Estimated by a model fitted to DFT

[estimated DFT-HSE06] 3C-SiC [F-43m], Au on C's site next to O on C's site: E_bind (Au_C′ + O_C• -> (Au_C-O_C)×, > 0 is attractive) = 2.47 eV
[surrogate DFT-HSE06] h-BN [P63/mmc], C on B's site next to Nb on B's site: E_bind (neutral defects, > 0 is attractive) = 0.83 eV
[estimated DFT-HSE06] 2H-WS2 [P63/mmc], La on W's site next to interstitial Mn: E_bind (La_W′′ + Mn_i• -> (La_W-Mn_i)′, > 0 is attractive) = 1.48 eV
[surrogate DFT-HSE06] monoclinic hafnium dioxide [P21/c], defect pair of substitutional C on the Hf site and an interstitial F atom (C_Hf–F_i): E_bind (C_Hf× + F_i′ -> (C_Hf-F_i)′, > 0 is attractive) = 1.11 eV
[ML-estimated DFT-HSE06] rhombohedral perovskite lanthanum aluminum oxide, defect pair of substitutional Fe on the La site and substitutional Zn on the Al site (Fe_La–Zn_Al): E_bind (Fe_La× + Zn_Al′ -> (Fe_La-Zn_Al)′, > 0 is attractive) = 0.21 eV
[estimated DFT-HSE06] InGaZnO4 (indium gallium zinc oxide) [P2/m], defect pair of substitutional Cd on the Zn site and a Zn-on-O antisite (Cd_Zn–Zn_O), alloy in an ordered configuration: E_bind (Cd_Zn× + Zn_O• -> (Cd_Zn-Zn_O)•, > 0 is attractive) = 0.44 eV
[ML-estimated DFT-HSE06] sinoite (disilicon dinitride oxide), defect pair of an O-on-N antisite and substitutional Sn on the Si site (O_N–Sn_Si): E_bind (O_N′ + Sn_Si′′ -> (O_N-Sn_Si)′′′, > 0 is attractive) = 0.46 eV
[ML-estimated DFT-HSE06] cubic BAs [F-43m], Be on B's site next to Ta on B's site: E_bind (Be_B′ + Ta_B• -> (Be_B-Ta_B)×, > 0 is attractive) = 0.58 eV